Estimates, from a fitted model

For each compound: ML-estimated bulk modulus [GPa]; ML-estimated formation enthalpy [eV per atom]; ML-estimated atomic volume [Å³]; ML-estimated shear modulus [GPa]
Al0.8Co5.056Ni1.264W0.88 210 -0.15 11.48 100
AlSbO3 42 -2.45 13.90 36.8
Cu4GeS3 80 -0.29 16.71 33.8
SnCr 76 0.00 18.08 47.0
Al2C9O12 18 -1.23 16.88 7.6
O0.94S0.06N0.97 10 0.05 14.15 5.00
Nb2Ta 180 -0.04 18.10 46.0
SbF5 14 -2.26 15.06 14.5
MoHf7 110 -0.05 21.5 44.7
Nb2Cu4O9 90 -1.76 11.94 43.8
CoZn6Hf3Sb2O18 170 -2.31 11.55 67
Tc2Yb2O7 180 -2.62 11.67 82
CdK2Ge4TeO12 56 -1.79 15.19 28.2
Ba3H5Se (Pnma, No. 62) 31 -0.99 20.4 20.4
Mn0.67C0.75N0.25 160 0.00 9.38 93
Al2Dy2BaS7 53 -2.01 23.2 28.4
Rb0.94Ag0.06N3 17 0.06 19.15 8.4
VTiCl6 14 -1.68 23.4 11.1
Mg2GeH2Se5 (Imm2, No. 44) 27 -0.71 22.9 12.4
K2Te4H4IrO16 43 -1.23 12.89 24.6
Ru5La 180 0.01 17.01 66
HoRhO3 200 -2.51 11.29 84
Co0.05Fe0.96Se 35 -0.35 18.93 20.5
BiSmO3 80 -2.49 15.67 41.1
Bi3P2O10 90 -1.97 13.41 41.7
Fe0.8V0.25Te (P4/nmm, No. 129) 29 -0.24 22.0 16.7
Gd7Li2 29 -0.04 31.5 16.7
CdLaO3 (Pnma, No. 62) 120 -2.53 14.76 44.8
H2Ir12Se2O29 190 -0.87 11.01 64
PbTi2O6 (P2_1, No. 4) 180 -2.50 11.51 78
Ag3As12Ru4O5 77 -0.54 17.59 36.1
Nb2.97Pd0.03Sn0.9 160 -0.17 18.45 40.0